Surrogate-model predictions

crystal; functional; remark; result
P4₂/mnm V₈N(100) on a Fd3̄m LuRh₂(110) substrate; ML-predicted r2SCAN+rVV10; -; work of interfacial separation 5.06 J m-2
P-6m2 WN(0001) on P63mc CdBr2(0001) [4H polytype]; ML-predicted r2SCAN+rVV10; this method failed a lab check: work of separation; work of interfacial separation 0.41 J m-2
Fm3̄m Rh₂P(110) on an Ia3̄ La₂O₃(110) substrate; ML-predicted r2SCAN+rVV10; this method failed a lab check: work of separation; work of interfacial separation 1.54 J m-2
Pna21 ZnSiN2(100) on I41/amd TbVO4(110); ML-predicted r2SCAN+rVV10; -; work of interfacial separation 1.37 J m-2
Pmmn Cu₃Al(021) on a R3m MoS₂(0001) substrate; ML-predicted r2SCAN+rVV10; this method failed a lab check: work of separation; work of interfacial separation 0.7 J m-2
Pm3̄m TiRe(110) on a Cmcm NiB(110) substrate; ML-predicted r2SCAN+rVV10; -; work of interfacial separation 4.67 J m-2
Fm3̄m Ag(111) on a F4̄3m CuCl(111)A substrate; ML-predicted r2SCAN+rVV10; this method failed a lab check: work of separation; work of interfacial separation 0.51 J m-2
Pm-3m MgPd(110) on Fd-3m LaRu2(110); ML-predicted r2SCAN+rVV10; -; work of interfacial separation 2.61 J m-2
C2/m CoGe(100) on a Fd3̄m HfW₂(111) substrate; ML-predicted r2SCAN+rVV10; -; work of interfacial separation 4.48 J m-2
Pnma BiCuS2(001) on C2/m BiS2(10-1); ML-predicted r2SCAN+rVV10; -; work of interfacial separation 0.6 J m-2
Fm3̄m Pt(111) on a Pm3̄m YAg(100) substrate; ML-predicted r2SCAN+rVV10; -; work of interfacial separation 5.02 J m-2
Pnma Ru₂Si(010) on a Fm3̄m Ag(110) substrate; ML-predicted r2SCAN+rVV10; -; work of interfacial separation 2.49 J m-2
P-6m2 MoC(10-10) on P42/mnm Ti2N(110); ML-predicted r2SCAN+rVV10; -; work of interfacial separation 5.18 J m-2
Pm3̄m Ba₃SnO(110) on a P6₃/mcm Zr₅Si₃(101̄0) substrate; ML-predicted r2SCAN+rVV10; -; work of interfacial separation 2.11 J m-2
P4/mmm MnAl(001) on a P2₁/m Nb₂Se₃(101̄) substrate; ML-predicted r2SCAN+rVV10; -; work of interfacial separation 1.57 J m-2
Pbam Y4C5(010) on P21/m HfSe3(001); ML-predicted r2SCAN+rVV10; this method failed a lab check: work of separation; work of interfacial separation 1.86 J m-2
I4/mmm Ba₂ZrO₄(110) on a Fm3̄m PbSe(110) substrate; ML-predicted r2SCAN+rVV10; -; work of interfacial separation 0.76 J m-2
Sb(0001)/InTaO₄(010); ML-predicted r2SCAN+rVV10; this method failed a lab check: a work of adhesion's change between two substrates; work of separation (WoS) 0.47 J m-2
Pm3̄m Pd₃Sn(111) on a Pm3̄m Ti₃AlN(111) substrate; ML-predicted r2SCAN+rVV10; -; work of interfacial separation 4.13 J m-2
C2/m CuAl(001) on a Pm3̄m Ti₃AlN(111) substrate; ML-predicted r2SCAN+rVV10; -; work of interfacial separation 3.29 J m-2
I4/mmm TiGa₃(001) on a Fm3̄m CoO(100) substrate; ML-predicted r2SCAN+rVV10; this method failed a lab check: work of separation; work of interfacial separation 1.3 J m-2
C2/m TiO(201̄) on a Fm3̄m Mg₂Si(111) substrate; ML-predicted r2SCAN+rVV10; this method failed a lab check: work of separation; work of interfacial separation 1.1 J m-2
P4₂/n Hf₃Ge(110) on a Pnma NdRhO₃(100) substrate; ML-predicted r2SCAN+rVV10; this method failed a lab check: work of separation; work of interfacial separation 5.57 J m-2
Pnma TiB(101) on a Fm3̄m LaSe(100) substrate; ML-predicted r2SCAN+rVV10; -; work of interfacial separation 1.89 J m-2